Estimates for ideal, clean interfaces

At the ML-estimated r2SCAN+rVV10 level, RbO (001)/Sr2GeSe4 (010) shows a work of separation per unit area of 0.84 J m-2.